These calculated values have been blurred a little, so none is exact

β-Ga2O3 in C2/m, nearest-neighbor pair of a Zn_Ga substitution and substitutional magnesium on the gallium sublattice by approximate HSE06 → defect-pair binding energy for Mg_Ga(-1) + Zn_Ga(-1) → Mg_Ga–Zn_Ga(-2) -0.75 eV
Si-I, Ge on Si's site next to interstitial Co by approximate HSE06 → charge-neutral pair binding energy 0.49 eV